ML-DFT-r2SCAN gives the ScSi–Cd2SeTe(110) interface an interfacial energy per unit area (γ_int) of -0.34 J/m2. an ML model of a dielectric-dependent hybrid + spin-orbit coupling gives the interface of La0.5Y0.5Al0.5In0.5O3 with K0.5Ag0.5Nb0.75Sb0.25O3 on a (001) YScO3 substrate (remark: this method failed a lab check) a valence band lineup (La0.5Y0.5Al0.5In0.5O3 measured from K0.5Ag0.5Nb0.75Sb0.25O3) of -0.37 eV. ML-DFT-r2SCAN gives the (213) surface of tetragonal In4AgBi3 intermetallic [I4/mcm] a specific surface energy of 0.36 J/m2. ML-DFT-r2SCAN predicts that trigonal La3AuSc2 intermetallic [P-3m1] has a rigidity modulus of 19.4 GPa. ML-DFT-r2SCAN gives Th2Zr [I4/mcm] a predicted VBM–CBM gap of 0.00 eV. ML-r2SCAN with hybrid band edges predicts that an amorphous Tm0.7Hf0.3O1.65/4H-SiC gate stack (remark: a learned potential made the glass; this method failed a lab check; 4f levels left out) has a conduction-band offset ΔEc (Tm0.7Hf0.3O1.65 minus 4H-SiC) of 0.31 eV. ML-DFT-HSE06 predicts that the (10-14) surface of rhombohedral strontium magnesium oxide (SrMgO2) [R-3m] (from the bulk band edges) has a VBM depth below vacuum of 4.58 eV. ML-r2SCAN+U and HSE06 predicts that K2NiRhF6 [I4/mmm] has a static dielectric constant of 6.7. ML-r2SCAN+rVV10 gives Sn(100) on N-ended Ta2N(11−21) (ε-Fe2N structure) (remark: this method failed a lab check) a reversible work per unit area to separate the interface into two free surfaces of 1.21 J/m2. ML-DFT-r2SCAN predicts that hexagonal Sc7Zn7SiO15 [P-6m2] has an average linear thermal expansivity at T = 300 K of 7.4 ×10⁻⁶ K⁻¹. ML-r2SCAN and HSE06 gives monoclinic zinc zirconium oxide (Zn3ZrO5) [Pc] a high-frequency dielectric constant of 3.93. ML-rev-vdW-DF2 gives rhombohedral SnB12Cl12 [R3] a formation energy of -0.70 eV atom⁻¹. ML-DFT-r2SCAN predicts that the (001) surface of tetragonal Hf3TaNi4 intermetallic [P4/mmm] has an E_vac − EF of 4.33 eV. ML-DFT-r2SCAN predicts that tetragonal Y2Zn2InFe6Cu3 [I4/mmm] has a formation energy of -0.07 eV atom⁻¹. ML-r2SCAN with HSE06 band edges gives MgIr2 on β-Ga2O3(001) (remark: this method failed a lab check) a φBn of 0.27 eV. ML-r2SCAN+rVV10 predicts that a dilute Ag solute in Ga [R-3m] has a solution energy referenced to the solute's elemental chemical potential of 0.53 eV.